A fitted model's guesses for known or invented materials (not first-principles results).

orthorhombic CaTaIn<sub>2</sub> [No. 63] was studied in ML-DFT-r2SCAN, where its intrinsic resistivity at 300 K equals 44.3 μΩ-cm. Within ML-DFT-r2SCAN, LaRhSi3 [I4mm] is found to have an intrinsic resistivity at 300 K of 26.9 μΩ-cm. Within ML-DFT-r2SCAN, tetragonal Ba<sub>6</sub>TaNbN<sub>5</sub> [No. 125] is found to have an intrinsic resistivity at 300 K of 60 μΩ-cm. Within ML-DFT-r2SCAN, tetragonal HfSc<sub>5</sub>PtC<sub>5</sub> [No. 119] is found to have an intrinsic resistivity at 300 K of 38.0 μΩ-cm. monoclinic Y<sub>2</sub>Cu<sub>2</sub>Al<sub>3</sub> [No. 12] was studied in ML-DFT-r2SCAN, where its intrinsic resistivity at 300 K equals 25.5 μΩ-cm. Within ML-DFT-PBEsol, tetragonal PdPtPb<sub>4</sub> [No. 140] is found to have an intrinsic resistivity at 300 K of 37.4 μΩ-cm. V3Rh [Pm-3n] was studied in ML-DFT-r2SCAN, where its intrinsic resistivity at 300 K equals 22.0 μΩ-cm. Hf8Sc8SnP7 [I4/mmm] was studied in ML-DFT-r2SCAN, where its intrinsic resistivity at 300 K equals 52 μΩ-cm.